Properties predicted by machine learning for real and hypothetical materials.

ML-r2SCAN run on amorphous SiO2/HfO2 with an oxide layer of 50% Ce and 50% Ga (remark: a learned potential made the glass; this method failed a lab check; the HfO2 is largely crystalline) finished: threshold voltage shift ΔV_th = -0.28 V
ML-r2SCAN+D3 run on a-As₀.₂₆Te₀.₀₆S₀.₆₈ (remark: a learned potential made the glass) finished: estimated gap without tail states = 1.9 eV
ML-r2SCAN+rVV10 run on Ho₇Hf₆As₂S₉ [Fmmm] (remark: 4f levels left out) finished: estimated band gap = 0.0 eV
ML-r2SCAN run on Pd₂B/GaN(10-10) Schottky junction finished: interface energy per unit area = 1.2 J/m^2
ML-r2SCAN run on Ta₃N [C2/c] finished: shear modulus = 103 GPa
ML-r2SCAN+rVV10 run on Rh(111) on IrSi(010) (MnP structure) (remark: this method failed a lab check) finished: separation work = 4.5 J/m^2
ML-r2SCAN run on WP₂/AlN(0001) Schottky junction finished: interface energy per unit area = 2.4 J/m^2
ML-r2SCAN+rVV10 with HSE06 band edges run on Na₃TaTe₄ [Pnma], Te-site Cl (remark: further charges may be stable) finished: ε(0/1+) − E_v = 1.3 eV